ML-r2SCAN meta-GGA predicts that LaY3Re2GeB9 (Amm2) has an imaginary part of the dielectric constant due to interband transitions at 0.5 eV of 33.4.
ML-r2SCAN meta-GGA gives Ca2Mg8Fe2Pt3 (C2/m) an imaginary part of the dielectric constant due to interband transitions at 0.5 eV of 87.
ML-r2SCAN meta-GGA predicts that Ge4Mo (R-3m) has an imaginary part of the dielectric constant due to interband transitions at 0.5 eV of 22.3.
ML-r2SCAN meta-GGA predicts that LiGdSn2 (Cmcm) has an imaginary part of the dielectric constant due to interband transitions at 0.5 eV of 44.3.
ML-r2SCAN meta-GGA gives ZnCoNi9Te (P4/mmm) an imaginary part of the dielectric constant due to interband transitions at 0.5 eV of 91.
ML-r2SCAN meta-GGA gives Zr6ScSn (Pm-3) an imaginary part of the dielectric constant due to interband transitions at 0.5 eV of 102.
ML-r2SCAN meta-GGA predicts that VMn3Ga2C2 (P3m1) has an imaginary part of the dielectric constant due to interband transitions at 0.5 eV of 40.2.
ML-r2SCAN meta-GGA gives Sr2Pd6InBi (Pmn2_1) an imaginary part of the dielectric constant due to interband transitions at 0.5 eV of 59.
ML-r2SCAN meta-GGA gives VCr3Nb2 (P4mm) an imaginary part of the dielectric constant due to interband transitions at 0.5 eV of 48.
ML-r2SCAN meta-GGA gives LaPd3Ga4 (P4/mmm) an imaginary part of the dielectric constant due to interband transitions at 0.5 eV of 85.
ML-r2SCAN meta-GGA predicts that LaNi2Sb2 (P-4m2) has an imaginary part of the dielectric constant due to interband transitions at 0.5 eV of 47.
ML-r2SCAN meta-GGA gives Hf3ZrN2 (C2/m) an imaginary part of the dielectric constant due to interband transitions at 0.5 eV of 42.0.
ML-r2SCAN+rVV10 predicts that NiInBi4 (P2/m) has an imaginary part of the dielectric constant due to interband transitions at 0.5 eV of 94.
ML-r2SCAN meta-GGA gives Sc3CoSn7 (Amm2) an imaginary part of the dielectric constant due to interband transitions at 0.5 eV of 76.
ML-r2SCAN meta-GGA gives InGa5Al (P4/mmm) an imaginary part of the dielectric constant due to interband transitions at 0.5 eV of 172.
ML-r2SCAN meta-GGA predicts that Sr3Ca3Ti2Ag2 (Immm) has an imaginary part of the dielectric constant due to interband transitions at 0.5 eV of 61.
ML-r2SCAN meta-GGA predicts that Ca2Au3Sn (Cm) has an imaginary part of the dielectric constant due to interband transitions at 0.5 eV of 56.
ML-r2SCAN meta-GGA predicts that Sc2Al2Ni3Au (Cm) has an imaginary part of the dielectric constant due to interband transitions at 0.5 eV of 70.
ML-r2SCAN meta-GGA gives ScNbCo4 (I4/mcm) an imaginary part of the dielectric constant due to interband transitions at 0.5 eV of 66.
ML-r2SCAN+U predicts that RuZrO4 (I-4m2) has an imaginary part of the dielectric constant due to interband transitions at 0.5 eV of 3.48.
ML-r2SCAN meta-GGA predicts that Ba3Si4 (Cmcm) has an imaginary part of the dielectric constant due to interband transitions at 0.5 eV of 24.9.
ML-r2SCAN meta-GGA predicts that LaNiZnSn2 (P4/nmm) has an imaginary part of the dielectric constant due to interband transitions at 0.5 eV of 43.3.
ML-r2SCAN meta-GGA predicts that Y6Ru5Pt (P-1) has an imaginary part of the dielectric constant due to interband transitions at 0.5 eV of 58.
ML-r2SCAN meta-GGA predicts that Sc6PtSn (Pm-3) has an imaginary part of the dielectric constant due to interband transitions at 0.5 eV of 56.
ML-r2SCAN meta-GGA gives ScTi2Rh3 (P4/mmm) an imaginary part of the dielectric constant due to interband transitions at 0.5 eV of 62.
ML-r2SCAN meta-GGA gives Sr7Ni3 (P6_3mc) an imaginary part of the dielectric constant due to interband transitions at 0.5 eV of 60.
ML-r2SCAN meta-GGA gives La2Ni3Ga4Al (P-4m2) an imaginary part of the dielectric constant due to interband transitions at 0.5 eV of 78.
ML-r2SCAN meta-GGA predicts that Ca8RhPt2In (P2/m) has an imaginary part of the dielectric constant due to interband transitions at 0.5 eV of 52.
ML-r2SCAN meta-GGA gives CaLa3Nb (Pm-3m) an imaginary part of the dielectric constant due to interband transitions at 0.5 eV of 75.
ML-r2SCAN meta-GGA gives Y4Al2Fe5Pd (P4/mmm) an imaginary part of the dielectric constant due to interband transitions at 0.5 eV of 61.
ML-r2SCAN meta-GGA gives SrNi2F7 (Cmmm) an imaginary part of the dielectric constant due to interband transitions at 0.5 eV of 3.32.
ML-r2SCAN meta-GGA predicts that HgY2As2 (P4/mbm) has an imaginary part of the dielectric constant due to interband transitions at 0.5 eV of 19.9.